ML-r2SCAN+U+rVV10 gives Fe2SnF6At2 [P-3] a separation between the lowest conduction band and the next one of the same spin of 0.05 eV.

ML-r²SCAN predicts that monoclinic NiO8P2Si [C2/m, no. 12] has a F_vib(50 K) of 101.9 meV per atom.

ML-r²SCAN predicts that orthorhombic Al6Ir5Pt [Cmmm, no. 65] has a DFT+SOC formation energy of -0.93 eV atom⁻¹.

ML-r²SCAN gives orthorhombic FePt2Sn [Cmmm, no. 65] an electronic density of states N(EF) with SO coupling of 0.408 per eV per atom.

ML-r²SCAN predicts that orthorhombic Ir2Rh3V3 [Immm, no. 71] has a transport spin polarisation of 1 %.

ML-r²SCAN gives tetragonal In2IrPt [P4/mmm, no. 123] a volume-normalized absorption cross section of a small nanosphere in water (400–700 nm) of 19.1 μm²/μm³.

ML-r²SCAN predicts that Sr2TaN3 [Cmc21] has a mean phonon frequency of 312 cm⁻¹.

ML-r²SCAN predicts that Ca2Ta2VIr [P3m1] has a mean imaginary dielectric constant ε₂ due to interband transitions at wavelengths of 800 to 2500 nm of 30.8.

ML-r2SCAN+U predicts that monoclinic MnHCO3 [P21/c, no. 14] (temp. 300 K) has a volumetric heat capacity at constant volume of 2.43 MJ/(m³ K).

ML-HSE06+SOC predicts that the GaAsSb (12.5% Sb)/Al0.4375Ga0.5625As0.5625P0.4375 heterojunction, coherently strained to (110)-oriented InP has a predicted Eg(GaAs0.875Sb0.125) of 0.487 eV.

ML-r2SCAN+rVV10 predicts that IrF3 (11-20) [R-3c] covered by AgAuF4 (100) [I4/mcm] has an interface dipole potential of -1.14 eV.

ML-r2SCAN+U predicts that tetragonal AcAgBaO4 [I4mm, no. 107] has a lateral contraction ratio ν of 0.317.